Estimates from a network trained on simulations for materials that may not exist.

Compound	Symmetry	Case	Functional	Remark	Result
triclinic Cr14Co5Si7Ge7Mo13	P-1, No. 2	molybdenum–chromium anti-site defect pair, charge: 0	ML-DFT-r2SCAN	-	energy to exchange two nearby atoms -0.07 eV
tetragonal Co14Pd(101) surface	P4_2/mnm, No. 136	-	ML-DFT-r2SCAN	-	work function 4.54 eV
orthorhombic Sr3Pt	Cmcm, No. 63	-	ML-DFT-r2SCAN	-	mean linear thermal expansion at 300 K 16.4 ppm/K
cubic K2RuCl6	Fm-3m, No. 225	-	ML-r2SCAN+rVV10	-	electron effective mass 5.0 electron masses
orthorhombic CuAgPdZn2	Cmcm, No. 63	-	ML-DFT-r2SCAN	-	predicted band gap 0.00 eV
monoclinic AlSiS3	C2/m, No. 12	-	ML-DFT-r2SCAN	-	predicted band gap 2.51 eV
MgCu4P2	P-31m	-	ML-DFT-r2SCAN	-	predicted band gap 0.00 eV
monoclinic SrYMgTaO6(100) surface	P2_1, No. 4	-	ML-DFT-r2SCAN	-	ionization energy 6.03 eV
monoclinic Ba2Zn3F10	C2/m, No. 12	V_F, at the chemical potential limit most favorable to the defect	ML-r2SCAN with HSE06 band edges	further charges may be stable	formation energy with Fermi level in mid gap -0.01 eV
glassy Sb13Ge6As6Se75	-	-	ML-r2SCAN+D3	a learned potential made the glass	formation energy -0.05 eV/atom
glassy As5S95	-	-	an ML model of a learned potential	-	density 2.10 g/cm³
glassy Ge13Se84Te3	-	-	ML-DFT-r2SCAN	a learned potential made the glass	static dielectric constant 8.5